Estimated by a model fitted to DFT

- monoclinic HfO2, C on the O site adjacent to Cd on the Hf site: ML-HSE06 complex binding energy for C_O^{2-} + Cd_Hf^{2-} → (C_O-Cd_Hf)^{4-} (energy cost of separating the pair) -1.04 eV
- m-O2Zr, Hf on the Zr site adjacent to In on the Zr site: ML-predicted HSE06 complex binding energy for Hf_Zr^{0} + In_Zr^{+} → (Hf_Zr-In_Zr)^{+} (energy cost of separating the pair) -0.02 eV
- diamond cubic Si in Fd-3m, Sb on Si's site next to interstitial vanadium (V, which isn't a vacancy): surrogate HSE06 complex binding energy for Sb_Si^{+} + vanadium_i^{0} + e⁻ → (Sb_Si-vanadium_i)^{0} (energy cost of separating the pair) 0.34 eV
- SiC in P63mc, Ta migration by the vacancy mechanism, 4H, on C's site, paired with a vacancy of C, charge -2: estimated r²SCAN migration barrier 3.98 eV
- α-quartz SiO2 in P3221, interstitial C next to interstitial O: ML-HSE06 complex binding energy for C_i^{+} + O_i^{0} → (C_i-O_i)^{+} (energy cost of separating the pair) 3.32 eV
- θ-Al2O3 in C2/m, C on the O site adjacent to La on the Al site: ML-HSE06 complex binding energy for C_O^{+} + La_Al^{0} → (C_O-La_Al)^{+} (energy cost of separating the pair) 1.1 eV
- alpha-GaN, Si on the Ga site adjacent to interstitial Ni: surrogate HSE06 complex binding energy for Fermi level at the valence band maximum (energy cost of separating the pair) -1.25 eV
- hexagonal BN, antisite B on the N sublattice adjacent to Ge on the B site: estimated HSE06 complex binding energy for B_N^{-} + Ge_B^{0} → (B_N-Ge_B)^{-} (energy cost of separating the pair) 2.97 eV
- N2OSi2 in Cmc21, O-site vacancy adjacent to interstitial Li: surrogate HSE06 complex binding energy for V_O^{0} + Li_i^{+} → (V_O-Li_i)^{+} (energy cost of separating the pair) 0.49 eV
- β-Ga2O3 in C2/m, F on the O site adjacent to Mo on the Ga site: estimated HSE06 (remark: shallow levels aren't counted) transition level ε(4+/3+) measured from the VBM 0.96 eV
- bixbyite In2O3 in Ia-3, interstitial Li next to interstitial O: ML-estimated HSE06 complex binding energy for Li_i^{+} + O_i^{+} → (Li_i-O_i)^{2+} (energy cost of separating the pair) -0.2 eV